ML estimates.

When the (112̄) surface of Ba₃Ca₂Hf₂N₆ [C2/m, #12] is calculated with ML-r²SCAN, the E_vac − E_VBM is 2.24 eV.